| formula | method | remark | result |
|---|---|---|---|
| Na0.5Ag0.5TaO3–Ba0.5Ca0.5Sn0.25Ge0.75O3 heterointerface on AgTa0.25Nb0.75O3(001) | an ML model of a dielectric-dependent hybrid+SOC | this method failed a lab check | conduction-band edge of Ba0.5Ca0.5Sn0.25Ge0.75O3 above that of Na0.5Ag0.5TaO3 -1.37 eV |
| β-(Al0.625Ga0.375)2O3–β-Al0.75In0.25GaO3 heterointerface on β-Al1.25In0.25Ga0.5O3(−201) | an ML model of a dielectric-dependent hybrid+SOC | this method failed a lab check | conduction-band edge of β-Al0.75In0.25GaO3 above that of β-Al1.25Ga0.75O3 -0.54 eV |
| potassium tantalate–calcium titanate heterointerface on PbSn0.5Ti0.5O3(001) | an ML model of a dielectric-dependent hybrid+SOC | this method failed a lab check | conduction-band edge of CaTiO3 above that of KTaO3 0.11 eV |
| β-Al0.25In0.5Ga1.25O3–β-(Al0.125Ga0.875)2O3 heterointerface on β-Ga2O3(001) | an ML model of a dielectric-dependent hybrid+SOC | this method failed a lab check | conduction-band edge of β-Al0.25Ga1.75O3 above that of β-Al0.25In0.5Ga1.25O3 0.39 eV |
| KTa0.75Nb0.25O3–La0.5Bi0.5InO3 heterointerface on LaInO3(001) | an ML model of a dielectric-dependent hybrid+SOC | this method failed a lab check | conduction-band edge of La0.5Bi0.5InO3 above that of KTa0.75Nb0.25O3 1.20 eV |
| CaSn0.5Ti0.5O3–K0.5Na0.5SbO3 heterointerface on NaSbO3(001) | an ML model of a dielectric-dependent hybrid+SOC | this method failed a lab check | conduction-band edge of K0.5Na0.5SbO3 above that of CaSn0.5Ti0.5O3 -3.00 eV |
| potassium niobate–Sr0.5Pb0.5Sn0.5Ti0.5O3 heterointerface on K0.5Ag0.5NbO3(001) | an ML model of a dielectric-dependent hybrid+SOC | this method failed a lab check | conduction-band edge of Sr0.5Pb0.5Sn0.5Ti0.5O3 above that of KNbO3 1.66 eV |
| β-(Al0.375Ga0.625)2O3–β-Al1.5In0.25Ga0.25O3 heterointerface on β-Al0.25Ga1.75O3(010) | an ML model of a dielectric-dependent hybrid+SOC | this method failed a lab check | conduction-band edge of β-Al1.5In0.25Ga0.25O3 above that of β-Al0.75Ga1.25O3 0.18 eV |